Estimates, from a fitted model

For each compound: ML-estimated volume per atom [Å³]; ML-estimated highest zone-center phonon frequency [cm⁻¹]; ML-estimated volume modulus [gigapascals]; ML-estimated Debye θ [K]; ML-estimated polycrystalline Young's modulus [gigapascals]
AgH10N2SC5Cl = 10.87 3108 13.9 247 16
C5H5IMnN6S = 14.54 3222 15.9 237 20
Y2Fe16.9Cu0.1 = 13.70 329 122 384 170
Nb2Sb4Te2S17 = 24.8 447 22.8 213 37
Mn9Ba2O14 = 11.53 664 128 438 150
BaCa4 = 47.5 156 15.2 183 18
Ni0.513Mn2.265Co0.197O4 = 10.50 671 169 498 150
V2MnPO7 = 11.71 1117 98 462 120
C2ClH5N6SSn = 12.67 3697 16.2 248 21
CNi2 = 9.23 740 218 448 190
AlCoSnCeH4 = 12.31 1311 70 387 120
Dy2ZnCu2S6 = 20.0 352 74 287 90
Ag2HP3O9 = 12.57 1799 47.5 301 45
KGd3Ga6Pd15 = 16.59 251 125 258 120
HgZn2Tl2Ba4O10 (I4/mmm, No. 139) = 16.39 610 93 263 90
Cd6SrB6P2O21 = 11.34 1395 115 425 110
La4PrSe8 = 27.2 211 68 238 79
Al4Pr5Si6B8 = 15.33 724 119 538 210
AuH10C5HgIAl2 = 13.65 2872 13.9 196 19
C3H10PI = 12.39 3265 8.0 202 10
InLi3Se3 = 22.7 366 30.7 247 40
Cs2C12ON18Na6 = 15.09 2418 25.9 295 28
Mo3TeSe7Cl6 (P21/c, No. 14) = 26.5 431 18.0 167 24
Mo4NbK5H4O19 = 15.08 1680 28.0 281 37